Task: estimate the ML-DFT-r2SCAN result for largely disordered CaCo in contact with a-HfO2 (remark: a learned potential made the glass; this method failed a lab check).
Answer: effective work function 3.33 eV

Task: estimate the ML-DFT-r2SCAN result for crystalline W3ZrC4 in contact with a-ZrO2, interfacial oxygen 7 nm⁻² (remark: a learned potential made the glass; this method failed a lab check).
Answer: effective work function 4.02 eV

Q: What does ML-DFT-r2SCAN give for Be3Co in contact with a-SiO2 (remark: a learned potential made the glass; this method failed a lab check)?
A: The effective work function is 3.83 eV.

Q: What does ML-DFT-r2SCAN give for BiOs in contact with a-Al2O3 (remark: a learned potential made the glass; this method failed a lab check)?
A: The effective work function is 4.18 eV.

Task: estimate the ML-DFT-r2SCAN result for Tl3Nb in contact with a-HfO2 (remark: a learned potential made the glass; this method failed a lab check).
Answer: effective work function 3.87 eV

Q: What does ML-DFT-r2SCAN give for Pt3Os in contact with a-ZrO2 (remark: a learned potential made the glass; this method failed a lab check)?
A: The effective work function is 4.91 eV.

Task: estimate the ML-DFT-r2SCAN result for Ag3Ta in contact with a-Al2O3 (remark: a learned potential made the glass; this method failed a lab check).
Answer: effective work function 4.01 eV

Task: estimate the ML-DFT-r2SCAN result for crystalline TaZrN2 in contact with a-Al2O3 (remark: a learned potential made the glass; this method failed a lab check).
Answer: effective work function 4.53 eV

Task: estimate the ML-DFT-r2SCAN result for AuNb in contact with a-Al2O3, interfacial oxygen 4.5 nm⁻² (remark: a learned potential made the glass; this method failed a lab check).
Answer: effective work function 4.90 eV

Q: What does ML-DFT-r2SCAN give for crystalline MoScN2 in contact with a-ZrO2 (remark: a learned potential made the glass; this method failed a lab check)?
A: The effective work function is 3.66 eV.

Q: What does ML-DFT-r2SCAN give for Cu3Zn in contact with a-ZrO2 (remark: a learned potential made the glass; this method failed a lab check)?
A: The effective work function is 4.02 eV.

Task: estimate the ML-DFT-r2SCAN result for AuAl in contact with a-Al2O3 (remark: a learned potential made the glass; this method failed a lab check).
Answer: effective work function 4.03 eV